Output of a DFT surrogate for real and hypothetical materials:

According to ML-r2SCAN+rVV10 with HSE06 band edges, the P-4m2 CdZnTe2(112) [zincblende (110)]/I-42d CuAlS2(101) interface has a valence band offset ΔE_v (positive if lower in CuAlS2) of 0.5 eV. According to ML-r2SCAN+rVV10, C13H14N2O6 in P1 has an electron effective mass of 8 m_0. According to ML-DFT (r2SCAN), Sr3ZnSb2O9 in P-3m1 has a heat of formation of -2.3 eV per atom. According to ML-r2SCAN+U, AsPPb2O8F2 in P2_1 has a bulk modulus of 62 GPa.